Calculated results with some random noise added

Task: estimate the approximate HSE06 hybrid DFT result for germanium-site yttrium paired with oxygen-site nitrogen in alpha-quartz germanium dioxide [P3₁21] (remark: N_O–Y_Ge can rearrange into a lower defect; the host may rearrange around N_O–Y_Ge(+1); Y_Ge can rearrange into a lower defect).
Answer: pair binding energy for (N_{O}-Y_{Ge})⁺ formed from N_{O}⁺ + Y_{Ge}⁰ (isolated defects minus complex) 3.01 eV

Task: estimate the approximate HSE06 hybrid DFT result for the nitrogen interstitial paired with antimony on a lattice site in silicon (Si).
Answer: (+/0) defect level above the top of the valence band -0.19 eV

Task: estimate the approximate HSE06 hybrid DFT result for a vacancy of O next to a vacancy of O in rutile SnO2 [P42/mnm] (remark: v_O–v_O(+4) may not be converged).
Answer: pair binding energy for (v_{O}-v_{O})⁴⁺ formed from v_{O}²⁺ + v_{O}²⁺ (isolated defects minus complex) -1.12 eV

Task: estimate the approximate HSE06 hybrid DFT result for F on S's site next to W on Mo's site in 2H-MoS2 [P63/mmc].
Answer: (+/0) defect level above the top of the valence band 0.22 eV

Task: estimate the approximate HSE06 hybrid DFT result for oxygen-site carbon paired with gallium-site beryllium in monoclinic gallium oxide.
Answer: pair binding energy for (Be_{Ga}-C_{O})³⁺ formed from Be_{Ga}⁻ + C_{O}⁴⁺ (isolated defects minus complex) 2.15 eV

Q: What does approximate HSE06 hybrid DFT give for the hydrogen interstitial paired with indium-site tungsten in bixbyite indium oxide [Ia-3]?
A: The pair binding energy for E_F = E_v + E_g/2 (isolated defects minus complex) is -0.41 eV.

Task: estimate the approximate HSE06 hybrid DFT result for the lithium interstitial paired with gallium-site iron in gallium nitride (GaN).
Answer: pair binding energy for (Fe_{Ga}-Liᵢ)⁺ formed from Fe_{Ga}⁰ + Liᵢ⁺ (isolated defects minus complex) 0.24 eV

Q: What does approximate HSE06 hybrid DFT give for hafnium-site zirconium paired with hafnium-site strontium in hafnium oxide (HfO₂) [Pca2₁] (remark: the host may rearrange around Sr_Hf–Zr_Hf(+1))?
A: The (+/0) defect level above the top of the valence band is 1 eV.

Task: estimate the approximate HSE06 hybrid DFT result for aluminum-site germanium paired with oxygen-site carbon in α-alumina [R-3c].
Answer: pair binding energy for neutral pair from neutral constituents (isolated defects minus complex) 3.78 eV

Q: What does approximate HSE06 hybrid DFT give for a missing silicon atom paired with a carbon-on-silicon antisite in 4H-silicon carbide (remark: C_Si–v_Si can rearrange into a lower defect; v_Si can rearrange into a lower defect)?
A: The pair binding energy for (C_{Si}-v_{Si})³⁻ formed from C_{Si}⁰ + v_{Si}³⁻ (isolated defects minus complex) is 0.14 eV.

Q: What does approximate HSE06 hybrid DFT give for lanthanum-site silicon paired with lanthanum-site hafnium in hexagonal lanthanum oxide (remark: the host may rearrange around Hf_La–Si_La(0))?
A: The (2+/0) defect level above the top of the valence band is 4.42 eV.

Task: estimate the approximate HSE06 hybrid DFT result for a missing oxygen atom paired with beryllium-site lithium in wurtzite beryllium oxide [P6₃mc].
Answer: pair binding energy for (Li_{Be}-v_{O})⁻ formed from Li_{Be}⁻ + v_{O}⁰ (isolated defects minus complex) 0.63 eV